At the ML-DFT-r2SCAN level, cubic Hf1 O5 Sr3 in Fm-3m shows a highest longitudinal phonon frequency at gamma of 687 cm-1.